Surrogate-model predictions

film of cubic TaN (100) on V (110) by ML-estimated r2SCAN+rVV10 => ideal work of separation (W_sep) 4.07 J/m2
film of In (001) on SnO (001) by ML-estimated r2SCAN+rVV10 (remark: this method failed a lab check: work of separation) => ideal work of separation (W_sep) 0.36 J/m2
film of K2PdCl4 (100) on KLuS2 (0001) by ML-estimated r2SCAN+rVV10 => ideal work of separation (W_sep) 0.79 J/m2
film of YCuS2 (001) on K2PtS2 (011) by ML-estimated r2SCAN+rVV10 => ideal work of separation (W_sep) 0.62 J/m2
Pnma ThSe2(101) on C2/m SrBi2O4(100) by ML-estimated r2SCAN+rVV10 => ideal work of separation (W_sep) 0.21 J/m2
film of HfRu (111) on RuB2 (110) by ML-estimated r2SCAN+rVV10 => ideal work of separation (W_sep) 4.46 J/m2
film of MgB7 (011) on ZnPtF6 (01-12) by ML-estimated r2SCAN+rVV10 => ideal work of separation (W_sep) 1.99 J/m2
film of NiSi2 (111) on YGa2 (0001) by ML-estimated r2SCAN+rVV10 => ideal work of separation (W_sep) 2.76 J/m2
film of VIr3 (110) on CaPtO3 (110) by ML-estimated r2SCAN+rVV10 (remark: this method failed a lab check: work of separation) => ideal work of separation (W_sep) 4.55 J/m2
film of Fe3Al (100) on CuPN2 (101) by ML-estimated r2SCAN+rVV10 (remark: this method failed a lab check: work of separation) => ideal work of separation (W_sep) 3.23 J/m2
film of Al (100) on ZrS2 (0001) by ML-estimated r2SCAN+rVV10 (remark: this method failed a lab check: work of separation) => ideal work of separation (W_sep) 0.49 J/m2
film of Cs2PtCl6 (100) on Y3TaO7 (010) by ML-estimated r2SCAN+rVV10 => ideal work of separation (W_sep) 0.56 J/m2
film of RbErS2 (0001) on Ba2ZnSb2 (011) by ML-estimated r2SCAN+rVV10 => ideal work of separation (W_sep) 0.27 J/m2
Pnna BiNbO4(010) on I41/amd SrCu2O2(100) by ML-estimated r2SCAN+rVV10 => ideal work of separation (W_sep) 1.11 J/m2
film of LaRh (010) on Cu2CdSnS4 (001) by ML-estimated r2SCAN+rVV10 (remark: this method failed a lab check: work of separation) => ideal work of separation (W_sep) 2.33 J/m2
Be (0001)/TaN-terminated TaN (0001) (ε-TaN type) interface by ML-estimated r2SCAN+rVV10 (remark: this method has passed no lab check, and failed one on pairs that react) => separation work 1.88 J/m2